Please note that all values here are machine-learned estimates of the indicated method's results, not actual calculations or measurements. Some random noise has been added.

ML-r²SCAN film-substrate work of separation (including relaxation, with the impurity remaining on the surface where it is more stable) for AgMg(110)/MoB2(10-14) with 2.1e14 atoms/cm² of zirconium between film and substrate (remark: not checked against measurements): about 2.03 J/m^2.
The relaxed separation work (lower of the values for leaving the impurity on the film or on the substrate) for Zn(0001) on W-terminated WC(0001) with 13.7 titanium atoms per square nanometre trapped beneath the film (remark: this method has passed no lab check, and failed one on pairs that react), according to ML-r2SCAN+rVV10, is 2.78 J/m^2.
The ML-HSE06 functional places the binding energy of the complex (positive means attraction) for neutral defects for the Hf(Ge)–As(Ge) center in diamond-cubic Ge at about 1.4 eV.
Method: ML-HSE06; property: binding energy (positive if they attract) (between neutral defects); structure: interstitial Al next to interstitial Mo in diamond cubic Si (Fd-3m); value: 1.1 eV.
Going by ML-HSE06, the E$_{bind}$ (neutral pair from neutral constituents, positive = bound) for Mg on Ge's site next to interstitial Ta in diamond-cubic Ge (Fd-3m) should be 1.9 eV.
Method: ML-HSE06; property: pair binding energy (neutral pair from neutral constituents, positive = bound); structure: Ge on W's site next to Sc on W's site in 2H-WSe2 (P63/mmc); value: 0.5 eV.
Next is an extra tungsten atom between lattice sites held at a dopant-vacancy complex of composition Be3V in diamond cubic Si (Fd-3m) (remark: all defects neutral), where ML-HSE06 puts the stepwise interstitial binding energy at 2.1 eV.
Based on ML-HSE06, the E_bind (energy released on pairing) for neutral defects for a pair made of a Cr-on-Si substitution and a C-on-Ge substitution (Cr_Si–C_Ge) in zinc-blende Si0.5Ge0.5 (F-43m, no. 216, atomically ordered alloy) is estimated at 1.16 eV.
The segregation energy per dopant atom for the ErSi/Si(110) heterointerface hosting a substitutional tellurium atom (remark: an idealized interface), according to ML-r²SCAN, is -2.0 eV.
At the ML-r2SCAN+rVV10 level, the work of adhesion (energy per area to part the interface into relaxed surfaces, leaving the impurity where the energy is lower) for the Cu(001)/B-terminated TaB2(0001) boundary decorated with nitrogen impurities at 5.3e14 cm⁻² (remark: this method has passed no lab check, and failed one on pairs that react) is 2.57 J/m^2.
